Estimated by a model fitted to DFT

{"compound": "wurtzite AlN", "space_group": "P63mc", "system": "Ti-on-Al substitution directly beside La occupying one Al site", "method": "ML-HSE06", "pair binding energy (La_Al(0) + Ti_Al(-1) → La_Al–Ti_Al(-1)) [eV]": 0.28}
{"compound": "β-Ga2O3", "system": "Na on the Ga sublattice immediately neighbouring Ni substituting for Ga", "method": "ML-estimated HSE06", "remark": "shallow levels aren't counted", "-2/-3 level relative to the VBM [eV]": 2.44}
{"compound": "3C-GaP", "system": "one Sn atom in place of a host Ga atom as a nearest neighbour of one Be atom in an interstitial position", "method": "ML-estimated HSE06", "binding energy (positive if they attract) (between neutral defects) [eV]": 0.26}
{"compound": "diamond (C)", "system": "1NN complex of Pt substituting for C with a single H interstitial", "method": "ML-estimated HSE06", "remark": "shallow levels aren't counted", "transition level above valence band (+1/0) [eV]": 1.64}
{"compound": "SiC", "system": "interstitially diffusing Sn in charge state -2, 4H", "method": "ML-predicted r2SCAN", "hopping barrier for long-range diffusion [eV]": 2.3}
{"compound": "HfZrO4", "space_group": "Pc", "system": "Se on O's site next to interstitial Be, an ordered alloy", "method": "ML-HSE06", "binding energy of the +4 complex [eV]": -0.32}
{"compound": "theta-Al2O3", "system": "Li_Al-Fe_i pair", "method": "ML-HSE06", "pair binding energy at total charge 0 [eV]": 3.28}
{"compound": "α-quartz SiO2", "system": "complex of magnesium on the silicon site and interstitial oxygen", "method": "surrogate HSE06", "remark": "shallow levels aren't counted", "ε(-1/-2) − E_V [eV]": 4.4}
{"compound": "cubic Y2O3", "space_group": "Ia-3", "system": "Co_i-N_i pair", "method": "surrogate HSE06", "binding energy (positive if they attract) (Co_i(+2) + N_i(0) → Co_i–N_i(+2)) [eV]": 0.62}
{"compound": "monoclinic HfO2", "system": "In_Hf-Be_i complex", "method": "ML-predicted HSE06", "neutral complex dissociation energy [eV]": 3.81}
{"compound": "Si (silicon)", "system": "vanadium interstitial migration, q = +1", "method": "ML-estimated DFT (r2SCAN)", "migration barrier [eV]": 1.26}
{"compound": "ZnO", "system": "0 state of Zr(Zn) diffusing via V(Zn), wurtzite", "method": "surrogate r2SCAN", "rate-limiting migration barrier [eV]": 1.46}
{"compound": "bixbyite Sc2O3", "system": "Zr_Sc substitutional defect directly beside substitutional Sn on the Sc site", "method": "ML-predicted HSE06", "remark": "shallow levels aren't counted", "position of the +2/0 level above the VBM [eV]": 4.05}
{"compound": "zinc-blende CdTe", "system": "one Na atom in place of a host Cd atom directly beside one Ti atom in place of a host Cd atom", "method": "surrogate HSE06", "binding energy of the complex formed via Na_Cd(-1) + Ti_Cd(+2) → Na_Cd–Ti_Cd(+1) [eV]": 0.61}
{"compound": "zircon-type HfSiO4", "system": "V_O defect directly beside a single Fe atom replacing Hf", "method": "surrogate HSE06", "complex binding energy, Fe_Hf(0) + v_O(+2) → Fe_Hf–v_O(+2) [eV]": 0.57}
{"compound": "hexagonal BN", "system": "O in place of one N atom next to Sc in place of one B atom", "method": "estimated HSE06", "pair binding energy for a Fermi level at the conduction band's bottom [eV]": 2.98}
{"compound": "orthorhombic NiSi", "system": "Ge_Si–V_Si complex", "method": "estimated r2SCAN", "migration barrier [eV]": 1.69}
{"compound": "TaC", "space_group": "Fm-3m", "system": "vacancy-mediated Ba diffusion, rock-salt, on C's site, paired with a vacancy of C", "method": "ML-r2SCAN", "hopping barrier for long-range diffusion [eV]": 4.54}
{"compound": "LiTaO3", "space_group": "R3c", "system": "As on the O site paired with a O vacancy [-1], rhombohedral", "method": "surrogate r2SCAN", "energy barrier for diffusion (excluding formation) [eV]": 3.51}
{"compound": "crystalline InGaZnO4, with Ga and Zn ordered in rows", "system": "nearest-neighbour pair of Nb occupying one In site and the Ga vacancy", "method": "surrogate HSE06", "binding energy (positive if they attract) (Fermi level at mid-gap) [eV]": 1.71}
{"compound": "ZrO2", "space_group": "P42/nmc", "system": "vacancy-mediated C diffusion, tetragonal, on O's site, paired with a vacancy of O, charge 0", "method": "surrogate HSE06", "kinetic barrier to long-range diffusion [eV]": 2.24}
{"compound": "tetragonal SrTiO3", "system": "single Co interstitial and substitutional Sc on the Ti site on neighbouring sites", "method": "ML-HSE06", "binding energy (attraction positive) for Sc_Ti(-1) + Co_i(0) → Sc_Ti–Co_i(-1) [eV]": 0.07}
{"compound": "hexagonal GaN", "system": "nearest-neighbor pair of a Ni_i interstitial and Sn replacing a Ga atom", "method": "surrogate HSE06", "remark": "shallow levels aren't counted", "+2/+1 thermodynamic level (from VBM) [eV]": 1.21}
{"compound": "bixbyite In2O3", "system": "Si replacing an In atom paired with a Sr atom occupying an In site", "method": "surrogate HSE06", "remark": "shallow levels aren't counted", "+1/0 ionization level above the VBM [eV]": 0.68}